Estimated by a model fitted to DFT

α-Al2O3, nearest-neighbor pair of an extra, interstitial copper atom and a chromium interstitial / ML-estimated HSE06 / fixed-charge binding energy for Cr_i(+1) + Cu_i(+1) → Cr_i–Cu_i(+2) 0.09 eV
4H-SiC, Pt_C-F_i pair / ML-HSE06 / E_B (neutral) 3.01 eV
alpha-quartz SiO2, substitutional Al on the Si sublattice paired with a N_i interstitial / estimated HSE06 (remark: shallow levels aren't counted) / location of ε(-1/-2) above the valence band edge 5.25 eV
polar orthorhombic HfO2, -4 state of Fe(Hf) diffusing via V(Hf) / ML-r2SCAN / migration barrier 2.45 eV
Ga2O3 [C2/m], Co migration by the interstitial mechanism, β-phase, charge +2 / ML-HSE06 / energy barrier for diffusion (excluding formation) 0.38 eV
wurtzite AlN, Br on N's site next to interstitial H / surrogate HSE06 / binding energy (positive if they attract) (between neutral defects) 2.89 eV
wurtzite GaN [P63mc], Ta_Ga substitutional defect and one In atom in place of a host Ga atom on neighbouring sites / ML-predicted HSE06 / binding energy (positive if they attract) (between neutral defects) 0.1 eV
rutile SnO2 [P42/mnm], nearest-neighbour configuration of one C atom in place of a host Sn atom and the V_Sn defect / ML-predicted HSE06 / binding energy of the 0 complex 1.42 eV